ML estimates for materials that may not exist

ML-r2SCAN meta-GGA run on Ir₃Ru gate electrode on a-HfO₂ (remark: a learned potential made the glass) finished: unrelaxed work of separation = 1.97 J/m²
ML-r2SCAN meta-GGA run on Lu3Cr on amorphous SiO2 (remark: a learned potential made the glass) finished: unrelaxed work of separation = 3.36 J/m²